Learned estimates of DFT results

In0.1875Ga0.8125N/Al0.5625Ga0.4375N on ZnO(0001) | ML-HSE06+SOC (remark: this method failed a lab check) | valence band discontinuity ΔEv (positive if higher in In0.1875Ga0.8125N) 0.42 eV